Estimated by a model fitted to DFT

- film of orthorhombic Cu3Ge (100) on hexagonal La10Si8O3 (10-10): estimated r2SCAN+rVV10 interfacial work of separation 2.16 J/m²
- film of orthorhombic NiGe (001) on t-HfO2 (100): estimated r2SCAN+rVV10 (remark: this method failed a lab check: work of separation) interfacial work of separation 1.49 J/m²
- Zr (0001) bonded to rock salt-structured MgO (001): estimated r2SCAN+rVV10 (remark: this method failed a lab check: a work of adhesion's change between two substrates) interfacial work of separation 1.31 J/m²
- Cmcm Nb2B3(010) on P63/mmc Ru(0001): estimated r2SCAN+rVV10 interfacial work of separation 4.81 J/m²
- film of full-Heusler Co2FeAl (110) on trigonal Ag2F (10-10): estimated r2SCAN+rVV10 interfacial work of separation 2.09 J/m²
- Al (111) bonded to C-ended tungsten carbide-structured WC (0001): estimated r2SCAN+rVV10 (remark: this method has passed no lab check, and failed one on pairs that react) interfacial work of separation 5.65 J/m²
- Sc (0001) bonded to Al2O3 (0001) (corundum type): estimated r2SCAN+rVV10 (remark: this method failed a lab check: a work of adhesion's change between two substrates) interfacial work of separation 2.36 J/m²
- Pnma Ir2Si(010) on Fm-3m La(100): estimated r2SCAN+rVV10 interfacial work of separation 3.72 J/m²
- film of orthorhombic Nb2B3 (010) on tetragonal Fe2B (001): estimated r2SCAN+rVV10 interfacial work of separation 4.39 J/m²
- Pd(001) on NiGe(011) (MnP structure): estimated r2SCAN+rVV10 (remark: this method has passed no lab check, and failed one on pairs that react) interfacial work of separation 3.49 J/m²
- film of tetragonal WSi2 (110) on rhombohedral KTbS2 (0001): estimated r2SCAN+rVV10 (remark: this method failed a lab check: work of separation) interfacial work of separation 0.34 J/m²
- film of SiC (110) [F-43m] on trigonal CaI2 (0001): estimated r2SCAN+rVV10 interfacial work of separation 0.24 J/m²